{"compound": "ScPtSi", "space_group": "P-62m", "method": "ML-DFT (r2SCAN)", "shear modulus G [GPa]": 77}